# Machine-learning estimates for real and hypothetical materials

When the 1L-InSe/HfTe2 interface is calculated with ML-r²SCAN+rVV10, the Wad (unrelaxed) is 0.26 J m⁻².
When the 1L-SnS/TaC(100) interface is calculated with ML-r²SCAN+rVV10, the Wad (unrelaxed) is 0.83 J m⁻².
When the 1L-GeS/Ta(100) interface is calculated with ML-r²SCAN+rVV10, the Wad (unrelaxed) is 5.67 J m⁻².
We ran ML-r²SCAN+rVV10 on monolayer MoS2 on graphite and found that its Wad (unrelaxed) is 0.34 J m⁻².
We ran ML-r²SCAN+rVV10 on the 1L-SnS2/PtTe2 interface and found that its Wad (unrelaxed) is 0.26 J m⁻².
We ran ML-r²SCAN+rVV10 on the 1L-SnS2/PdBi2 interface and found that its Wad (unrelaxed) is 0.43 J m⁻².
When the 1L-HfS2/Rh(110) interface is calculated with ML-r²SCAN+rVV10, the Wad (unrelaxed) is 2.09 J m⁻².
When the 1L-GaS/Mg(10-10) interface is calculated with ML-r²SCAN+rVV10, the Wad (unrelaxed) is 0.28 J m⁻².
We ran ML-r²SCAN+rVV10 on the 1L-BiOBr/Au(100) interface and found that its Wad (unrelaxed) is 0.41 J m⁻².
We ran ML-r²SCAN+rVV10 on monolayer PdSe2 on Ta2Se and found that its Wad (unrelaxed) is 0.37 J m⁻².
We ran ML-r²SCAN+rVV10 on monolayer Bi2Se3 on IrO2(110) and found that its Wad (unrelaxed) is 1.09 J m⁻².
We ran ML-r²SCAN+rVV10 on monolayer GaTe on Zn(10-10) and found that its Wad (unrelaxed) is 0.32 J m⁻².
We ran ML-r²SCAN+rVV10 on monolayer GeS on NiSi2(111) and found that its Wad (unrelaxed) is 1.08 J m⁻².
We ran ML-r²SCAN+rVV10 on the 1L-BiOCl/Cr(110) interface and found that its Wad (unrelaxed) is 1.52 J m⁻².
When monolayer GaSe on VS2 is calculated with ML-r²SCAN+rVV10, the Wad (unrelaxed) is 0.27 J m⁻².
When the 1L-PtTe2/Au(110) interface is calculated with ML-r²SCAN+rVV10, the Wad (unrelaxed) is 1.11 J m⁻².